Calculated results with some random noise added

{"compound": "4H-silicon carbide", "system": "Cl atom occupying a C lattice site next to a P atom occupying a Si lattice site", "method": "approximate HSE06", "binding energy Eb for Cl(C)[+] + P(Si)[+] -> (Cl(C)-P(Si))[2+] (energy released on pairing) [eV]": 1.02}
{"compound": "2H-molybdenum(IV) sulfide", "system": "Se atom occupying a S lattice site next to a Ti atom occupying a Mo lattice site", "method": "approximate HSE06", "binding energy Eb for EF = Ev + Eg/2 (energy released on pairing) [eV]": -0.02}
{"compound": "theta-Al2O3", "space_group": "C2/m", "system": "Ga on Al's site next to Si on Al's site", "method": "approximate HSE06", "binding energy Eb for neutral pair from neutral constituents (energy released on pairing) [eV]": 0.56}
{"compound": "α-quartz silicon dioxide", "system": "P atom occupying a Si lattice site next to a S atom occupying an O lattice site", "method": "approximate HSE06", "binding energy Eb for P(Si)[+] + S(O)[+] -> (P(Si)-S(O))[2+] (energy released on pairing) [eV]": -0.87}
{"compound": "CuAu-I ordered In0.5Ga0.5As", "system": "Si atom occupying a Ga lattice site next to a Zn atom occupying a Ga lattice site, ordered alloy", "method": "approximate HSE06", "binding energy Eb for p-type limit, EF = Ev (energy released on pairing) [eV]": 0.09}
{"compound": "HfSiO4", "space_group": "I41/amd", "system": "F on O's site next to a vacancy of Si", "method": "approximate HSE06", "remark": "the host may rearrange around F_O–v_Si(0); F_O–v_Si can rearrange into a lower defect; v_Si(0) can rearrange into a lower defect; v_Si can rearrange into a lower defect", "binding energy Eb for neutral pair from neutral constituents (energy released on pairing) [eV]": 6.2}
{"compound": "aluminum nitride", "system": "Mg atom occupying an Al lattice site next to a Sc atom occupying an Al lattice site", "method": "approximate HSE06", "binding energy Eb for neutral pair from neutral constituents (energy released on pairing) [eV]": 0.43}
{"compound": "InGaZnO4", "space_group": "P2/m", "system": "Li on Zn's site next to a vacancy of Zn, an ordered alloy", "method": "approximate HSE06", "remark": "the host may rearrange around Li_Zn–v_Zn(0); the host may rearrange around v_Zn(+1); a lower state of v_Zn(+1) may be missing", "binding energy Eb for Li(Zn)[−] + V(Zn)[+] -> (Li(Zn)-V(Zn))[0] (energy released on pairing) [eV]": 0.63}
{"compound": "monoclinic hafnium dioxide", "system": "Sn atom occupying a Hf lattice site next to a Ta atom occupying a Hf lattice site", "method": "approximate HSE06", "binding energy Eb for Sn(Hf)[2−] + Ta(Hf)[+] -> (Sn(Hf)-Ta(Hf))[−] (energy released on pairing) [eV]": 0.87}
{"compound": "zircon (ZrSiO4)", "system": "Al atom occupying a Si lattice site next to an Y atom occupying a Zr lattice site", "method": "approximate HSE06", "remark": "the host may rearrange around Al_Si–Y_Zr(+1)", "binding energy Eb for Al(Si)[+] + Y(Zr)[0] -> (Al(Si)-Y(Zr))[+] (energy released on pairing) [eV]": 0.21}
{"compound": "hexagonal boron nitride", "system": "Al atom occupying a B lattice site next to a N antisite on the B site", "method": "approximate HSE06", "binding energy Eb for neutral pair from neutral constituents (energy released on pairing) [eV]": 0.19}
{"compound": "gallium(III) arsenide", "system": "C atom occupying an As lattice site next to an interstitial H atom", "method": "approximate HSE06", "binding energy Eb for neutral pair from neutral constituents (energy released on pairing) [eV]": 3.1}
{"compound": "baddeleyite (zirconium oxide)", "system": "La atom occupying a Zr lattice site next to a Nb atom occupying a Zr lattice site", "method": "approximate HSE06", "binding energy Eb for La(Zr)[−] + Nb(Zr)[−] -> (La(Zr)-Nb(Zr))[2−] (energy released on pairing) [eV]": 0.12}
{"compound": "magnesia", "system": "Li atom occupying a Mg lattice site next to an O vacancy", "method": "approximate HSE06", "binding energy Eb for Li(Mg)[−] + V(O)[0] -> (Li(Mg)-V(O))[−] (energy released on pairing) [eV]": 0.32}
{"compound": "diamond-cubic Ge", "space_group": "Fd-3m", "system": "N on Ge's site next to P on Ge's site", "method": "approximate HSE06", "binding energy Eb for N(Ge)[−] + P(Ge)[+] -> (N(Ge)-P(Ge))[0] (energy released on pairing) [eV]": 1.11}
{"compound": "c-indium sesquioxide", "system": "Ge atom occupying an In lattice site next to a Mg atom occupying an In lattice site", "method": "approximate HSE06", "binding energy Eb for Ge(In)[+] + Mg(In)[−] -> (Ge(In)-Mg(In))[0] (energy released on pairing) [eV]": 0.82}